# Predictions of a model fitted to DFT for known or invented materials (not simulated directly)

crystal, symmetry, method, formation energy from the elements [eV/atom]
NiAcO₂, P4/mmm, ML-r²SCAN, -2.40
Se₂H₃₀MgO₁₈S₂, R3̄, ML-r²SCAN+rVV10, -1.07
NaGaTiZrO6, Cm, ML-r²SCAN, -2.92
La9Y3Al12In2Ga6O48, P21/m, ML-r²SCAN, -3.21
CsLiCdP2O7, Pmc21, ML-GGA-PBEsol, -2.18
Ir₂CaSb₂, P4/nmm, ML-r²SCAN, -0.54
PtCr₃K₃O₈, Pm, ML-r²SCAN, -1.95
Bi₈Mn₃ZnS₁₆, R3m, ML-r²SCAN, -0.59
Pt₃TiTa₈O₂₈, I4̄2d, ML-r²SCAN+U+rVV10, -2.61
Ir₆Cr₇Zr₉Ba₆, P4̄, ML-r²SCAN, -0.24
BaCa2La2DyTe6, R-3m, ML-r²SCAN+rVV10, -1.87
Na2SnS3, Cmc21, ML-r²SCAN, -1.00